interface of MgTe with Hg₀.₄₃₇₅Cd₀.₅Mg₀.₀₆₂₅Te (substrate: CdTe(110)) / ML-HSE06+SOC (remark: this method failed a lab check) / electron barrier from the first layer into the second -1.43 eV
interface of In₀.₀₆₂₅Al₀.₉₃₇₅As₀.₆₈₇₅Sb₀.₃₁₂₅ with In₀.₉₃₇₅Al₀.₀₆₂₅P (substrate: GaAs(001)) / ML-HSE06+SOC (remark: this method failed a lab check) / electron barrier from the first layer into the second -0.18 eV
interface of In₀.₀₆₂₅Ga₀.₉₃₇₅Sb with AlAs (substrate: InP(001)) / ML-HSE06+SOC (remark: this method failed a lab check) / electron barrier from the first layer into the second -0.24 eV
In0.375Al0.625Sb/Zn0.25Cd0.5Mg0.25Se on InP0.75Sb0.25(110) / ML-HSE06+SOC (remark: this method failed a lab check) / electron barrier from the first layer into the second -0.77 eV